Estimates, from a fitted model

Each compound, then its ML-estimated H_V [GPa]
Cd3I2S2 = 0.8
Ta₁.₇Mn₁.₃ = 11
Ti0.64V0.36C = 33
AlZn2B2 = 8
hexagonal SrAl₂.₉₂Ge₀.₀₈ (P6₃/mmc) = 4.1
Hf₃GeC₂ = 4.7
Eu₆WO₁₂ = 8
B₄Ru = 21